P-3m1 MgCl2(0001) on Pnnm OsAs2(101) was studied in ML-r²SCAN+rVV10 with HSE06 band edges, where its valence offset (film less substrate) equals -4.03 eV.

orthorhombic PbO(100) on cubic SrPo(100) was studied in ML-r²SCAN+rVV10 with HSE06 band edges, where its valence offset (film less substrate) equals -1.48 eV.

trigonal SrMg2Sb2(0001) on rhombohedral BaSiF6(10-10) was studied in ML-r²SCAN+rVV10 with HSE06 band edges, where its valence offset (film less substrate) equals 6.95 eV.

cubic ZnSe(100) on tetragonal MgF2(100) was studied in ML-r²SCAN+rVV10 with HSE06 band edges, where its valence offset (film less substrate) equals 6.06 eV.

Within ML-r²SCAN+rVV10 with HSE06 band edges, orthorhombic Sb2Se3(100) on orthorhombic LaOS(110) is found to have a valence offset (film less substrate) of -0.95 eV.

Pnma YAlO3(100) on P6/mmm Li3N(10-10) was studied in ML-r²SCAN+rVV10 with HSE06 band edges, where its valence offset (film less substrate) equals -3.68 eV.

cubic Ge(110) on orthorhombic BaPdS2(010) was studied in ML-r²SCAN+rVV10 with HSE06 band edges, where its valence offset (film less substrate) equals 1.19 eV.

Within ML-r²SCAN+rVV10 with HSE06 band edges, F-43m ErNiSb(110) on P42/mnm TiO2(100) (remark: 4f levels left out) is found to have a valence offset (film less substrate) of 3.01 eV.

rhombohedral NiCl2(0001) on cubic Cs2ZrCl6(111) was studied in ML-r²SCAN+rVV10 with HSE06 band edges, where its valence offset (film less substrate) equals -0.43 eV.

Within ML-r²SCAN+rVV10 with HSE06 band edges, orthorhombic Rb2PtS2(011) on orthorhombic Zn2SnO4(001) [spinel (100)] is found to have a valence offset (film less substrate) of 1.66 eV.

cubic RbBr(100) on SiO2(100) (I-42d), coincidence cell 2 was studied in ML-r²SCAN+rVV10 with HSE06 band edges, where its valence offset (film less substrate) equals 2.64 eV.

R-3 MgTiO3(0001) on R-3 NaBiO3(0001) was studied in ML-r²SCAN+rVV10 with HSE06 band edges, where its valence offset (film less substrate) equals 1.08 eV.

Within ML-r²SCAN+rVV10 with HSE06 band edges, cubic PbS(110) on cubic ZnCr2O4(110) is found to have a valence offset (film less substrate) of 1.67 eV.

Within ML-r²SCAN+rVV10 with HSE06 band edges, rhombohedral KHoS2(0001) on cubic Si(110), coincidence cell 3 (remark: 4f levels left out) is found to have a valence offset (film less substrate) of 0.09 eV.

Within ML-r²SCAN+rVV10 with HSE06 band edges, tetragonal Ba2SnO4(001) on cubic FeSi(100) is found to have a valence offset (film less substrate) of -2.63 eV.

hexagonal BaTiSi3O9(0001) on hexagonal WSe2(0001), coincidence cell 2 was studied in ML-r²SCAN+rVV10 with HSE06 band edges, where its valence offset (film less substrate) equals -2.84 eV.

rhombohedral Ba3As2O8(01-15) on cubic Rb2Se(111), coincidence cell 2 was studied in ML-r²SCAN+rVV10 with HSE06 band edges, where its valence offset (film less substrate) equals -3.24 eV.

Within ML-r²SCAN+rVV10 with HSE06 band edges, orthorhombic PbO(100) on rhombohedral GeTe(11-20) is found to have a valence offset (film less substrate) of -0.88 eV.

cubic SiGe(110) on cubic SrO(100) was studied in ML-r²SCAN+rVV10 with HSE06 band edges, where its valence offset (film less substrate) equals 2.38 eV.

Within ML-r²SCAN+rVV10 with HSE06 band edges, tetragonal Sr2TiO4(001) on cubic ZrO2(110), coincidence cell 3 is found to have a valence offset (film less substrate) of -0.26 eV.

Within ML-r²SCAN+rVV10 with HSE06 band edges, orthorhombic Ca3SiO(110) on hexagonal ZnO(0001)A is found to have a valence offset (film less substrate) of 2.70 eV.

Within ML-r²SCAN+rVV10 with HSE06 band edges, R-3 ZnPdF6(01-12) on F-43m BeS(111)B, fit 2 is found to have a valence offset (film less substrate) of -2.44 eV.

F-43m ZnSe(110) on Cmcm Ta3N5(001) was studied in ML-r²SCAN+rVV10 with HSE06 band edges, where its valence offset (film less substrate) equals 0.30 eV.

Pnma BiF3(101) on Pnma SnS(100) was studied in ML-r²SCAN+rVV10 with HSE06 band edges, where its valence offset (film less substrate) equals -4.12 eV.